Neural-network predictions (not calculations)

## PrNaF4 (P4/nbm, no. 125)
ML-HSE06, on the structure from r2SCAN0 results
optical dielectric constant ε∞ calculated with HSE06: 2.21

## Ba3BeNb4O14 (P21)
ML-r2SCAN results
high-frequency relative permittivity: 4.62

## Be2ZnS3 (Cmc21, no. 36)
ML-r2SCAN results
electronic contribution to the dielectric constant from r2SCAN: 5.09

## La2O3 (P63mc, no. 186)
ML-HSE06 results
high-frequency relative permittivity: 3.99

## CeCs2Cl6 (P42/mnm, no. 136)
ML-r2SCAN results
electronic contribution to the dielectric constant from r2SCAN: 2.84

## Li3IrH6 (Im-3m)
ML-HSE06 results
high-frequency relative permittivity: 3.72

## Co4KBr9 (I41/a, no. 88)
ML-HSE06 results
high-frequency relative permittivity: 3.47

## C5H8NO3PS (P21/c, no. 14)
ML-r2SCAN results
high-frequency relative permittivity: 2.83